Estimates for ideal, clean interfaces

With ML-estimated r²SCAN+rVV10, we obtain for hexagonal Zr(10-11)/cubic PbS(110) (remark: this method failed a lab check: work of separation) a work of separation of 2.52 J/m².
Calculations on Fm-3m PtSn2(110) on I-42m Cu2CdSnTe4(001) with ML-estimated r²SCAN+rVV10 (remark: this method failed a lab check: work of separation) yield a work of separation of 0.73 J/m².
Calculations on cubic SrPd2(100)/tetragonal Cu2ZnSnS4(001) with ML-estimated r²SCAN+rVV10 (remark: this method failed a lab check: work of separation) yield a work of separation of 2.79 J/m².
Calculations on monoclinic HgCdO2(11-1)/orthorhombic Ag3AsS4(110) with ML-estimated r²SCAN+rVV10 yield a work of separation of 0.53 J/m².
With ML-estimated r²SCAN+rVV10, we obtain for hexagonal MoTe2(0001)/orthorhombic Sr2Si(100) a work of separation of 0.65 J/m².
With ML-estimated r²SCAN+rVV10, we obtain for Fm-3m DyH2(111) on P63mc ZnO(0001)A (remark: this method failed a lab check: work of separation) a work of separation of 2.8 J/m².
Calculations on hexagonal Nb3S4(10-10)/cubic CoSi2(110) with ML-estimated r²SCAN+rVV10 yield a work of separation of 2.14 J/m².
With ML-estimated r²SCAN+rVV10, we obtain for hexagonal LaCu2(10-11)/hexagonal Zr(0001) a work of separation of 2.73 J/m².
Calculations on cubic La(111)/tetragonal LaCuOSe(100) with ML-estimated r²SCAN+rVV10 (remark: this method failed a lab check: work of separation) yield a work of separation of 1.85 J/m².
With ML-estimated r²SCAN+rVV10, we obtain for Cmmm Ta5B6(111) on Pnma PtGe(001) a work of separation of 2.96 J/m².
Calculations on P63/mmc V2GaC(0001) on P21/m HfS3(001) with ML-estimated r²SCAN+rVV10 (remark: this method failed a lab check: work of separation) yield a work of separation of 3.38 J/m².
With ML-estimated r²SCAN+rVV10, we obtain for cubic MgAg(100)/cubic CoS2(100) a work of separation of 2 J/m².